Task: estimate the ML-r2SCAN+rVV10 result for a stack of two AsP2S7 monolayers (remark: this method failed a lab check).
Answer: work of separation 0.232 J/m²

Task: estimate the ML-HSE06+SOC result for ZnS0.4375Te0.5625/AlAs0.125P0.875 on GaAs(001) (remark: this method failed a lab check).
Answer: hole barrier from the first layer into the second 0.54 eV

Q: What does ML-r2SCAN+rVV10 with HSE06 band edges give for WP2(111) [Cmc2_1] on AuBr(001) [P4_2/ncm] (remark: this method failed a lab check)?
A: The electron barrier is 1.57 eV.

Q: What does ML-HSE06 hybrid DFT give for tetragonal Mg3S2O10Bi2 (P4_32_12)?
A: The estimated band gap is 4.58 eV.